CdCl$_{2}$(0001) deposited on HfPdSn(100) / ML-r2SCAN+rVV10 with HSE06 band edges / E$_{v}$(CdCl$_{2}$) - E$_{v}$(HfPdSn): -4.28 eV
V$_{4}$CrGa (C2/m) / ML-DFT-r2SCAN / formation energy: -0.10 eV atom⁻¹
neptunium monophosphide (NpP) (P$\bar{6}$m2), (11$\bar{2}$1) surface plane / ML-DFT-PBEsol / WF: 3.37 eV
Be$_{2}$In$_{4}$Hg$_{6}$Ir$_{3}$S$_{12}$O$_{8}$ (P1) / ML-DFT-r2SCAN / bulk modulus K: 74 GPa